Compound & Theory & Remark & Result \\
\hline
In0.6875Al0.125Ga0.1875As/AlAs0.9375P0.0625 on GaAs(001) & ML-HSE06 + spin-orbit coupling & this method failed a lab check & barrier height for electrons going from In$_{0.6875}$Al$_{0.125}$Ga$_{0.1875}$As to AlAs$_{0.9375}$P$_{0.0625}$ 0.48 eV \\
In$_{0.25}$Al$_{0.1875}$Ga$_{0.5625}$As/In$_{0.375}$Al$_{0.625}$As$_{0.1875}$P$_{0.8125}$ heterostructure on AlAs$_{0.5}$P$_{0.5}$(110) & ML-HSE06 + spin-orbit coupling & this method failed a lab check & barrier height for electrons going from In$_{0.25}$Al$_{0.1875}$Ga$_{0.5625}$As to In$_{0.375}$Al$_{0.625}$As$_{0.1875}$P$_{0.8125}$ -0.07 eV \\
Al$_{0.4375}$In$_{0.5625}$P/In$_{0.125}$Al$_{0.1875}$Ga$_{0.6875}$As$_{0.5625}$Sb$_{0.4375}$ heterostructure on Ge(110) & ML-HSE06 + spin-orbit coupling & this method failed a lab check & barrier height for electrons going from In$_{0.5625}$Al$_{0.4375}$P to In$_{0.125}$Al$_{0.1875}$Ga$_{0.6875}$As$_{0.5625}$Sb$_{0.4375}$ -0.07 eV \\
AlSb$_{0.4375}$As$_{0.5625}$/In$_{0.1875}$Al$_{0.8125}$As$_{0.75}$Sb$_{0.25}$ heterostructure on AlP$_{0.25}$Sb$_{0.75}$(001) & ML-HSE06 + spin-orbit coupling & this method failed a lab check & barrier height for electrons going from AlAs$_{0.5625}$Sb$_{0.4375}$ to In$_{0.1875}$Al$_{0.8125}$As$_{0.75}$Sb$_{0.25}$ 0.04 eV \\
Al0.875Ga0.125As0.25P0.6875Sb0.0625/In0.25Al0.75As0.1875P0.8125 on In0.0625Al0.9375P(001) & ML-HSE06 + spin-orbit coupling & this method failed a lab check & barrier height for electrons going from Al$_{0.875}$Ga$_{0.125}$As$_{0.25}$P$_{0.6875}$Sb$_{0.0625}$ to In$_{0.25}$Al$_{0.75}$As$_{0.1875}$P$_{0.8125}$ 0.04 eV \\
Al$_{0.8125}$In$_{0.1875}$As/Ga$_{0.5}$In$_{0.5}$P heterostructure on In$_{0.5}$Ga$_{0.5}$P(001) & ML-HSE06 + spin-orbit coupling & this method failed a lab check & barrier height for electrons going from In$_{0.1875}$Al$_{0.8125}$As to In$_{0.5}$Ga$_{0.5}$P -0.03 eV \\
GaP$_{0.3125}$As$_{0.6875}$/Ge$_{0.78125}$Si$_{0.21875}$ heterostructure on GaAs(001) & ML-HSE06 + spin-orbit coupling & this method failed a lab check & barrier height for electrons going from GaAs$_{0.6875}$P$_{0.3125}$ to Si$_{0.21875}$Ge$_{0.78125}$ -0.14 eV \\
GaAs/Zn$_{0.375}$Hg$_{0.625}$Se heterostructure on GaAs$_{0.875}$P$_{0.125}$(001) & ML-HSE06 + spin-orbit coupling & this method failed a lab check & barrier height for electrons going from GaAs to Hg$_{0.625}$Zn$_{0.375}$Se -1.05 eV \\
Al$_{0.875}$Ga$_{0.125}$As$_{0.75}$P$_{0.25}$/Ge heterostructure on Si$_{0.5}$Ge$_{0.5}$(110) & ML-HSE06 + spin-orbit coupling & this method failed a lab check & barrier height for electrons going from Al$_{0.875}$Ga$_{0.125}$As$_{0.75}$P$_{0.25}$ to Ge 0.09 eV \\
Hg0.3125Zn0.4375Mg0.25S/AlP0.375Sb0.625 on In0.5625Ga0.4375P(001) & ML-HSE06 + spin-orbit coupling & this method failed a lab check & barrier height for electrons going from Hg$_{0.3125}$Zn$_{0.4375}$Mg$_{0.25}$S to AlP$_{0.375}$Sb$_{0.625}$ 0.47 eV \\
Ga$_{0.875}$Al$_{0.125}$P/Al$_{0.9375}$In$_{0.0625}$P heterostructure on GaP(001) & ML-HSE06 + spin-orbit coupling & this method failed a lab check & barrier height for electrons going from Al$_{0.125}$Ga$_{0.875}$P to In$_{0.0625}$Al$_{0.9375}$P -0.52 eV \\
Mg0.125Cd0.125Zn0.75O/GaN on Al0.6875Ga0.3125N(10−10) & ML-HSE06 + spin-orbit coupling & this method failed a lab check & barrier height for electrons going from Mg$_{0.125}$Cd$_{0.125}$Zn$_{0.75}$O to GaN 0.55 eV \\